Estimates for ideal, clean interfaces

At the ML-r2SCAN+rVV10 level, monoclinic TiO(001)/hexagonal LiPd(0001) shows a W_sep of 2.61 J/m².